Machine-learning estimates, not calculations

{"formula": "silver sulfate (011)/Gd3BiO3 (100) stack", "xc": "ML-predicted r²SCAN+rVV10", "interface separation energy [J m⁻²]": 1.78}
{"formula": "F-43m AlSb(111)A on Fm-3m SrCl2(111)", "xc": "ML-predicted r²SCAN+rVV10", "interface separation energy [J m⁻²]": 0.23}
{"formula": "Ca3SnO (110)/Li2AgSb (110) stack", "xc": "ML-predicted r²SCAN+rVV10", "interface separation energy [J m⁻²]": 1.03}
{"formula": "lead telluride (100)/scandium vanadate (110) stack", "xc": "ML-predicted r²SCAN+rVV10", "interface separation energy [J m⁻²]": 0.35}
{"formula": "R-3m KTbS2(10-14) on Pnma BaH2(100)", "xc": "ML-predicted r²SCAN+rVV10", "interface separation energy [J m⁻²]": 0.87}
{"formula": "tetragonal molybdenum dioxide (100)/dicalcium stannide (100) stack", "xc": "ML-predicted r²SCAN+rVV10", "remark": "this method failed a lab check: work of separation", "interface separation energy [J m⁻²]": 1.57}
{"formula": "AgMg (110) on a rhenium diboride-structured rhenium diboride (11−20) substrate", "xc": "ML-predicted r²SCAN+rVV10", "remark": "this method has passed no lab check, and failed one on pairs that react", "work of interfacial separation per unit area [J m⁻²]": 2.95}
{"formula": "R-3m Ge4As2Te7(0001) on R-3 ScCl3(0001)", "xc": "ML-predicted r²SCAN+rVV10", "interface separation energy [J m⁻²]": 0.19}
{"formula": "cobalt aluminide (110) on a N-terminated tantalum nitride (0001) (tungsten carbide type) substrate", "xc": "ML-predicted r²SCAN+rVV10", "remark": "this method has passed no lab check, and failed one on pairs that react", "work of interfacial separation per unit area [J m⁻²]": 4.15}
{"formula": "lead fluorobromide (001)/Ba3TiS5 (001) stack", "xc": "ML-predicted r²SCAN+rVV10", "interface separation energy [J m⁻²]": 0.71}
{"formula": "Zr3AlN (010)/ruthenium diantimonide (110) stack", "xc": "ML-predicted r²SCAN+rVV10", "remark": "this method failed a lab check: work of separation", "interface separation energy [J m⁻²]": 3.75}
{"formula": "FeCo (110)/Nb3Se4 (10-10) stack", "xc": "ML-predicted r²SCAN+rVV10", "interface separation energy [J m⁻²]": 1.96}
{"formula": "lanthanum monosulfide (100)/BaNb4O6 (001) stack", "xc": "ML-predicted r²SCAN+rVV10", "interface separation energy [J m⁻²]": 2.29}
{"formula": "cesium hydride (100)/strontium orthotitanate (001) stack", "xc": "ML-predicted r²SCAN+rVV10", "interface separation energy [J m⁻²]": 0.3}
{"formula": "zirconium tritelluride (001)/cadmium telluride (110) stack", "xc": "ML-predicted r²SCAN+rVV10", "remark": "this method failed a lab check: work of separation", "interface separation energy [J m⁻²]": 0.21}
{"formula": "Cu6Sn5 (001)/magnesium sulfide (100) stack", "xc": "ML-predicted r²SCAN+rVV10", "remark": "this method failed a lab check: work of separation", "interface separation energy [J m⁻²]": 0.64}
{"formula": "Pd4Se (110)/Cu3Sn (100) stack", "xc": "ML-predicted r²SCAN+rVV10", "interface separation energy [J m⁻²]": 3.13}
{"formula": "BaNbO3 (111)/Sb2Te (0001) stack", "xc": "ML-predicted r²SCAN+rVV10", "interface separation energy [J m⁻²]": 1.6}
{"formula": "Ba2ZnSb2 (011)/titanium dioxide (110) [P42/mnm] stack", "xc": "ML-predicted r²SCAN+rVV10", "interface separation energy [J m⁻²]": 0.94}
{"formula": "rubidium sulfide (110)/gadolinium orthogallate (001) stack", "xc": "ML-predicted r²SCAN+rVV10", "interface separation energy [J m⁻²]": 1}
{"formula": "Ni3Ge (100)/Ti9Se2 (010) stack", "xc": "ML-predicted r²SCAN+rVV10", "interface separation energy [J m⁻²]": 4.1}
{"formula": "P-62m NaO(0001) on R-3m RbHoO2(0001)", "xc": "ML-predicted r²SCAN+rVV10", "interface separation energy [J m⁻²]": 0.32}
{"formula": "dimolybdenum boride (001)/thallium chloride (100) stack", "xc": "ML-predicted r²SCAN+rVV10", "remark": "this method failed a lab check: work of separation", "interface separation energy [J m⁻²]": 0.65}
{"formula": "Hf2Ge (112)/calcium cyanamide (01-12) stack", "xc": "ML-predicted r²SCAN+rVV10", "remark": "this method failed a lab check: work of separation", "interface separation energy [J m⁻²]": 1.44}
{"formula": "CsAgO (110)/tungsten diselenide (0001) stack", "xc": "ML-predicted r²SCAN+rVV10", "interface separation energy [J m⁻²]": 0.34}
{"formula": "SrSn (010)/Ag5SbS4 (110) stack", "xc": "ML-predicted r²SCAN+rVV10", "remark": "this method failed a lab check: work of separation", "interface separation energy [J m⁻²]": 0.94}
{"formula": "lithium (110)/Nb5Te4 (110) stack", "xc": "ML-predicted r²SCAN+rVV10", "interface separation energy [J m⁻²]": 1.18}
{"formula": "Pnma Cr3C2(100) on F-43m ErAuSn(110)", "xc": "ML-predicted r²SCAN+rVV10", "remark": "this method failed a lab check: work of separation", "interface separation energy [J m⁻²]": 2.98}
{"formula": "YGa2 (0001)/dimolybdenum nitride (001) stack", "xc": "ML-predicted r²SCAN+rVV10", "interface separation energy [J m⁻²]": 2.54}
{"formula": "ruthenium (0001) on a Pb-terminated tetragonal perovskite-structured lead titanate (100) substrate", "xc": "ML-predicted r²SCAN+rVV10", "remark": "this method failed a lab check: a work of adhesion's change between two substrates", "work of interfacial separation per unit area [J m⁻²]": 1.13}
{"formula": "Ta2Ni (110)/barium zinc fluoride (010) stack", "xc": "ML-predicted r²SCAN+rVV10", "remark": "this method failed a lab check: work of separation", "interface separation energy [J m⁻²]": 1.18}
{"formula": "silver (100)/copper aluminum diselenide (103) stack", "xc": "ML-predicted r²SCAN+rVV10", "remark": "this method failed a lab check: work of separation", "interface separation energy [J m⁻²]": 1.04}